Machine-learning estimates, not calculations

Within surrogate HSE06, Mo atom at an interstitial site carrying total charge +3 in wurtzite ZnO is found to have a diffusion barrier of 1.29 eV.